W3Mo3Fe2Al2O24 (space group R3), (10-14) surface, from the bulk band edges by ML-hybrid DFT (HSE06) → ionization energy 9.52 eV
hafnium tungsten nitride (Hf3WN6) (space group Cmc2_1), (130) surface, from the bulk band edges by ML-hybrid DFT (HSE06) → ionization energy 5.66 eV
calcium lanthanum scandium sulfide (Ca3LaScS6) (space group R-3c), (11-20) surface, from the bulk band edges by ML-hybrid DFT (HSE06) → ionization energy 5.05 eV
AgRb2AsS4 (space group Fddd), (010) surface, from the bulk band edges by ML-r²SCAN+rVV10 → ionization energy 5.18 eV
gadolinium tin oxide (Gd4Sn3O12) (space group P-1), (001) surface, from the bulk band edges by ML-DFT (r2SCAN) → ionization energy 6.39 eV
Cu2SiS3 (space group Cmc2_1), (100) surface, from the bulk band edges by ML-DFT (r2SCAN) → ionization energy 5.09 eV
TaVF6 (space group P-1), (101) surface, from the bulk band edges by ML-hybrid DFT (HSE06) → ionization energy 5.06 eV
SrGeS3 (space group P2_1/c), (100) surface, from the bulk band edges by ML-r²SCAN+rVV10 → ionization energy 6.05 eV
radium bismuth oxide (RaBiO3) (space group P2_1/c), (10-1) surface, from the bulk band edges by ML-hybrid DFT (HSE06) → ionization energy 4.64 eV
SnFeTmPO7 (space group Pnma), (121) surface, from the bulk band edges by ML-r²SCAN+U (remark: 4f levels left out) → ionization energy 5.68 eV
TiAs2O7 (space group P2_1/c), (010) surface, from the bulk band edges by ML-hybrid DFT (HSE06) → ionization energy 10.51 eV
MgP2N4 (space group Cmm2), (010) surface, from the bulk band edges by ML-hybrid DFT (HSE06) → ionization energy 6.80 eV
CuSiO3 (space group P2_1/c), (001) surface, from the bulk band edges by ML-hybrid DFT (HSE06) → ionization energy 8.22 eV
In2BiO2F5 (space group Pnma), (101) surface, from the bulk band edges by ML-hybrid DFT (HSE06) → ionization energy 7.87 eV
GdInB2O6 (space group R-3), (10-17) surface, from the bulk band edges by ML-hybrid DFT (HSE06) → ionization energy 7.90 eV
Sn2CuPtRhZr2 (space group R3m), (01-18) surface, from the bulk band edges by ML-DFT (r2SCAN) → ionization energy 4.39 eV
CdZn4Mg4BaSe10 (space group P-1), (102) surface, from the bulk band edges by ML-r²SCAN+rVV10 → ionization energy 5.69 eV
scandium platinum oxide (Sc2PtO5) (space group C2/c), (10-1) surface, from the bulk band edges by ML-DFT (r2SCAN) → ionization energy 6.04 eV
Rb2Te2 (space group P-62m), (10-10) surface, from the bulk band edges by ML-hybrid DFT (HSE06) → ionization energy 3.82 eV
cesium rubidium rhenium oxide (Cs4RbReO6) (space group C2/m), (20-1) surface, from the bulk band edges by ML-hybrid DFT (HSE06) → ionization energy 3.23 eV
chromium molybdenum oxide (Cr2MoO6) (space group P321), (0001) surface, from the bulk band edges by ML-hybrid DFT (HSE06) → ionization energy 7.19 eV
Cu2NiTeO6 (space group P-1), (001) surface, from the bulk band edges by ML-hybrid DFT (HSE06) → ionization energy 7.04 eV
barium gold lead sulfide (BaAu2PbS4) (space group I222), (010) surface, from the bulk band edges by ML-r²SCAN+rVV10 → ionization energy 5.47 eV
mercury zinc telluride (HgZn7Te8) (space group F-43m), (210) surface, from the bulk band edges by ML-r²SCAN+rVV10 → ionization energy 5.35 eV
molybdenum oxide (MoO3) (space group P4/nmm), (201) surface, from the bulk band edges by ML-DFT (r2SCAN) → ionization energy 8.16 eV
barium europium tantalum oxide (Ba2EuTaO6) (space group R-3), (01-15) surface, from the bulk band edges by ML-hybrid DFT (HSE06) → ionization energy 6.59 eV
Sr2YGaSe5 (space group Cmc21), (130) surface, from the bulk band edges by ML-r²SCAN+rVV10 → ionization energy 5.37 eV
TaO(PO4) (space group P212121), (001) surface, from the bulk band edges by ML-DFT (r2SCAN) → ionization energy 9.63 eV
HfSiS4 (space group I41/amd), (101) surface, from the bulk band edges by ML-hybrid DFT (HSE06) → ionization energy 6.53 eV
Bi4Ge3Se6S6 (space group R3c), (11-20) surface, from the bulk band edges by ML-hybrid DFT (HSE06) → ionization energy 6.34 eV
Rb2BrCl (space group Fm-3m), (100) surface, from the bulk band edges by ML-hybrid DFT (HSE06) → ionization energy 6.64 eV
Ba3As2TeO9 (space group P-3c1), (10-10) surface, from the bulk band edges by ML-hybrid DFT (HSE06) → ionization energy 4.55 eV